About these data: all values are estimated by a machine-learned model of the named method and are neither calculated nor measured. Some random noise has been added.

At the estimated HSE06 level, the binding energy (positive if they attract) (between neutral defects) for the Te-Zr pair (Te_O–Zr_Mg) in MgO (Fm-3m) is about 0.0 eV.
For the vacancy–Pt complex (V_O–Pt_Ti) in tetragonal TiSrO3, the estimated HSE06 E_bind for neutral pair from neutral constituents (positive = bound) is 3.3 eV.
This section concerns H on S's site next to H on S's site in 2H-WS2 (P63/mmc), whose binding energy of the complex for neutral defects (positive if bound) in estimated HSE06 is 0.3 eV.
Note on Cd on In's site next to O on P's site in zinc-blende InP (F-43m): binding energy of the complex (positive if bound) for neutral pair from neutral constituents with estimated HSE06 is 1.5 eV.
For an added B atom on top of the layer paired with As on the Se sublattice at nearest-neighbour distance in monolayer MoSe2, the estimated HSE06 binding energy (drop in energy from two distant neutral defects to one neutral pair) is 2.0 eV.
Going by estimated HSE06, the defect-pair binding energy (all species neutral, positive for attraction) for monolayer MoSe2 with substitutional Na on the Mo site sitting right next to a single Cl adatom should be 1.0 eV.
With estimated HSE06, the pair binding energy (neutral pair from neutral constituents, positive means attraction) for the Cr-Nb pair (Cr$_{i}$–Nb$_{i}$) in anatase TiO$_{2}$ is 0.4 eV.
For the binding energy (> 0 is attractive) for neutral defects of the aluminum–chromium complex (Al_Zn–Cr_Zn) in zinc-blende ZnTe, estimated HSE06 yields 0.6 eV.
Our estimated HSE06 estimate of the binding energy E_b (neutral pair from neutral constituents, energy released on pairing) for Cr on Ga's site next to interstitial Nb in zinc-blende GaP (F-43m) is 2.30 eV.
Note that the estimated HSE06 pairing energy (energy released on pairing) for neutral pair from neutral constituents for a Zn-on-B substitution paired with an As monovacancy in cubic BAs is 2.5 eV.
For reference, the estimated HSE06 pairing energy for neutral pair from neutral constituents (> 0 is attractive) for a substitutional Sn impurity at the Zn site neighboring a substitutional O impurity at the S site in zinc-blende ZnS is 1.5 eV.
In estimated HSE06, the pairing energy for neutral defects (positive if bound) associated with a Ru_{i}-Zn_{Ti} pair in antiferrodistortive strontium titanium oxide is about 3.4 eV.
The value we adopt for the estimated HSE06 pair binding energy (isolated defects minus complex) for neutral defects of the Pdᵢ-Ba_Zr complex in baddeleyite (zirconia) is 5.4 eV.
Density functional theory with estimated HSE06 puts the pairing energy (> 0 is attractive) for neutral pair from neutral constituents for a S vacancy adjacent to an interstitial Fe atom in cubic zinc sulfide at about 2.4 eV.
The estimated HSE06 functional places the binding energy (neutral pair relative to its separate neutral parts, positive if bound) for monolayer MoSe2 with an extra Li atom on the monolayer sitting right next to one O atom adsorbed on the sheet at 2.3 eV.
Entry for Zr on Zn's site next to interstitial Cl in zinc-blende ZnS (F-43m): estimated HSE06 E_bind (energy released on pairing) for neutral defects = 4.2 eV.
